| Formula | Symmetry | Method | Remark | Result |
|---|---|---|---|---|
| Cs₃Au₂Br₁₁ | No. 14 | ML-r²SCAN and r²SCAN+rVV10 | - | low-frequency dielectric constant 6.6 |
| RbHoO₂ (101̄1) on top of ThOS (001) | - | ML-r²SCAN+rVV10 | this method failed a lab check | work of separation W_sep 0.55 J m⁻² |
| Ru in Au at 550 K | - | ML-r2SCAN | - | intergranular segregation free energy -0.10 eV |
| CuIrO₄ | No. 30 | ML-r²SCAN+rVV10 | - | E_f -0.76 eV per atom |
| Ta2AlC on BeTe(001) | - | ML-r2SCAN | - | interface energy 1.01 J m⁻² |
| C₆H₁₁NS | No. 15 | ML-r²SCAN+rVV10 | - | G 4.88 GPa |
| C₂₈H₃₀MgN₄O₈ | No. 2 | ML-r²SCAN+rVV10 | - | electron effective mass m* 9.0 m0 |
| Na₅WSbSe₂S₆ | No. 164 | ML-r2SCAN | - | effective mass of holes 2.24 m0 |